This document contains no calculations or measurements, only machine-learned estimates of what each named method would give. Some random noise has been added.

Here the E_bind for neutral defects (isolated defects minus complex) for the Au-In pair (Au_C–In_C) in C (carbon) (Fd-3m, No. 227) is given by estimated HSE06 as about 0.57 eV.
The estimated HSE06 number for the interstitial binding energy (relative to the existing neutral cluster and a distant neutral interstitial, positive if bound) of one Zn atom in an interstitial position trapped by a single InV defect in diamond-cubic germanium (No. 227) is 3.5 eV.
Here the Eb (positive if bound) for neutral defects for a Fe–Li defect pair (Feᵢ–Liᵢ) in 4H-silicon carbide is given by estimated HSE06 as 1.02 eV.
For Na on Ge's site next to Ta on Ge's site in zinc-blende SiGe (F-43m, an ordered alloy), the estimated HSE06 binding energy E<sub>b</sub> for neutral defects (energy cost of separating the pair) is 1.4 eV.
Estimated HSE06 | N at an interstitial site next to Cr substituting for Si (N_{i}–Cr_{Si}) in zinc-blende Si0.5Ge0.5 (compositionally ordered alloy) | binding energy (positive if they attract) (between neutral defects) | 1.90 eV
The estimated r2SCAN+rVV10 value of the relaxed work of separation (impurity left on the energetically preferred surface) for Ru (0001) bonded to LaAlO3 (10-10) with a sheet density of 7.9e14 C atoms per cm² in between (remark: this method failed a lab check: a work of adhesion's change between two substrates) is 1.61 J/m^2.
Note on the Ni (001)/N-ended ε-TaN-structured TaN (11-21) boundary decorated with 1.9 Zr atoms per square nanometre (remark: not checked against measurements): impurity-modified work of separation with estimated r2SCAN is about 3.6 J/m^2.
The value we adopt for the estimated r2SCAN interfacial work of separation (both surfaces relaxed, impurity retained by the one that binds it more strongly) of the Pd (111)/MoB (112) interface with a sheet density of 9.5e14 Mg atoms per cm² (remark: not checked against measurements) is about 2.30 J/m^2.
Estimated r2SCAN puts the impurity-modified work of separation for the Ir (111)-on-VN (001) interface carrying Cl at an areal density of 7.6 nm^-2 (remark: not checked against measurements) at about 0.7 J/m^2.
System: substitutional Al on the Si site in the interfacial region of Nb3In/Si (111) (remark: an idealized interface); functional: estimated r2SCAN; segregation energy per dopant atom: -1.16 eV.
Within estimated r2SCAN+rVV10, the relaxed work of separation (cost per unit area of detaching the film, with the impurity on the more favourable face) for an interface holding 10.6 B atoms per square nanometre between Co (0001) and ThO2 (111) (remark: this method failed a lab check: a work of adhesion's change between two substrates) comes to about 1.4 J/m^2.
The short answer is that the estimated r2SCAN minimum segregation energy (interface minus semiconductor interior, at the most favourable site) for S at an interstitial site at the interface that Si (100) forms with Hf2Cu (remark: an idealized interface) is -1.8 eV.
Going by estimated HSE06, the binding energy Eb (neutral pair from neutral constituents, isolated defects minus complex) for a complex of a substitutional In dopant and a substitutional Se dopant in elemental silicon (Si) should be about 1.7 eV.
According to estimated r2SCAN, the relaxed work of adhesion for Mo-ended Mo2B (001) coated with TiN (001), with Ti at 0.58 monolayer coverage at the boundary (remark: not checked against measurements) equals about 2.7 J/m^2.
If you need the E$_{bind}$ (energy released on pairing) for neutral pair from neutral constituents for the Sb$_{Te}$–Mo$_{i}$ complex in TeZn, estimated HSE06 gives about 1.9 eV.
The estimated r2SCAN functional places the relaxed work of adhesion for the Cu (001)/TaB (111) junction incorporating S at an areal density of 11.7 nm^-2 (remark: not checked against measurements) at 1.3 J/m^2.
